crystal & symmetry & system & method & remark & E(1+/0) - E$_{VBM}$ [eV] \\
\hline
Cu$_2$HgGeS$_4$ & Pmn2$_1$, #31 & Pm$_\text{Hg}$ & ML-r2SCAN with HSE06 band edges & further charges may be stable; 4f levels left out & 1.17 \\
Mg$_3$ZnTe$_4$ & P$\bar{4}$3m, #215 & zinc-site vanadium & ML-HSE & further charges may be stable & 0.93 \\
BiIrS & P2$_1$3, #198 & H$_\text{S}$ & ML-HSE & further charges may be stable & 1.05 \\
CuInZrSe$_3$ & Cmcm, #63 & Au$_\text{Zr}$ & ML-HSE & further charges may be stable & 0.01 \\
Ca$_3$GeSe & Pm$\bar{3}$m, #221 & Se$_\text{Ge}$ & ML-r2SCAN with HSE06 band edges & further charges may be stable & 0.45 \\
InGa$_3$N$_4$ & Cm, #8 & Sn$_\text{In}$ & ML-r2SCAN with HSE06 band edges & further charges may be stable & 2.16 \\
valentinite (antimony sesquioxide) & - & Cl$_\text{O}$ & ML-r2SCAN with HSE06 band edges & further charges may be stable & 2.65 \\
Mg3MoN4 & Pmn21 & Y on N's site & ML-r2SCAN with HSE06 band edges & further charges may be stable & 3.04 \\